# Machine-learning estimates for real and hypothetical materials (not calculations)

We ran ML-DFT-r2SCAN on the (001) surface plane of Ca2ScSbO6 (space group C2/m, monoclinic) and found that its ionisation energy is 4.86 eV.
When the (11-20) surface plane of MgNi2Cl4F2 (space group P63/mmc, hexagonal) is calculated with ML-DFT-r2SCAN, the ionisation energy is 6.90 eV.
We ran ML-r2SCAN+rVV10 on the (010) surface plane of AgZnGaS3 (space group C2221, orthorhombic) and found that its ionisation energy is 6.18 eV.
When the (021) surface plane of Hf3MoN6 (space group Cmc21, orthorhombic) is calculated with ML-DFT-r2SCAN, the ionisation energy is 5.56 eV.
When the (001) surface of Ca2AgCl5 (space group C2/m) is calculated with ML-DFT-r2SCAN, the ionisation energy is 7.26 eV.
We ran ML-r2SCAN+rVV10 on the (201) surface of ZnBeS2 (space group P-421m) and found that its ionisation energy is 6.51 eV.
We ran ML-DFT-r2SCAN on the (3-1-21) surface plane of GdBe3As3 (space group R-3, rhombohedral) and found that its ionisation energy is 4.40 eV.
When the (10-11) surface of TiGe2O6 (space group P-31m) is calculated with ML-DFT-r2SCAN, the ionisation energy is 7.73 eV.
We ran ML-r2SCAN+rVV10 on the (001) surface plane of C5H16NO5P (space group P-1, triclinic) and found that its ionisation energy is 6.17 eV.
When the (100) surface plane of Mn3BeVSbO9 (space group P42, tetragonal) is calculated with ML-r2SCAN+U, the ionisation energy is 5.00 eV.
When the (110) surface plane of LiBiCuSbS4 (space group Pmn21, orthorhombic) is calculated with ML-DFT-r2SCAN, the ionisation energy is 4.99 eV.
We ran ML-DFT-r2SCAN on the (100) surface plane of Mg2Si5N8 (space group P21/m, monoclinic) and found that its ionisation energy is 5.01 eV.
When the (001) surface plane of Rb2PdBrCl3 (space group Amm2, orthorhombic) is calculated with ML-r2SCAN+rVV10, the ionisation energy is 5.19 eV.
We ran ML-DFT-r2SCAN on the (210) surface plane of BaMoO4 (space group Pnma, orthorhombic) and found that its ionisation energy is 7.58 eV.
When the (11-21) surface plane of La5NdAl6O18 (space group P321, trigonal) is calculated with ML-DFT-r2SCAN (remark: 4f levels left out), the ionisation energy is 6.30 eV.
We ran ML-r2SCAN+rVV10 on the (100) surface of In5As3Se3 (space group Cm) and found that its ionisation energy is 5.53 eV.
We ran ML-r2SCAN+D4 on the (001) surface plane of Li2HgGeTe4 (space group I-42m, tetragonal) and found that its ionisation energy is 4.83 eV.
When the (1-10) surface plane of FeP4O11 (space group P-1, triclinic) is calculated with ML-r2SCAN+rVV10, the ionisation energy is 5.39 eV.
When the (010) surface plane of Cs4MgIn2As4 (space group Pccm, orthorhombic) is calculated with ML-DFT-r2SCAN, the ionisation energy is 1.98 eV.
When the (01-12) surface plane of HgBeTeS (space group P3m1, trigonal) is calculated with ML-r2SCAN+rVV10, the ionisation energy is 5.31 eV.
When the (001) surface plane of CsCuSe4 (space group P212121, orthorhombic) is calculated with ML-DFT-r2SCAN, the ionisation energy is 3.83 eV.
When the (100) surface plane of LaLiW2O8 (space group P-1, triclinic) is calculated with ML-DFT-r2SCAN, the ionisation energy is 7.35 eV.
When the (100) surface plane of C13H12BrF3O2 (space group P21, monoclinic) is calculated with ML-r2SCAN+rVV10, the ionisation energy is 5.72 eV.
When the (013) surface plane of ThSnS3 (space group Pnma, orthorhombic) is calculated with ML-r2SCAN+rVV10, the ionisation energy is 5.43 eV.